Neural-network predictions for materials that may not exist (not simulated directly):

La4AgPd in P21/c
functional: ML-r²SCAN
net spin moment: 0.030 Bohr magnetons per atom

Y3AgIn2S8 in I-42d
functional: ML-r²SCAN
net spin moment: 0.000 Bohr magnetons per atom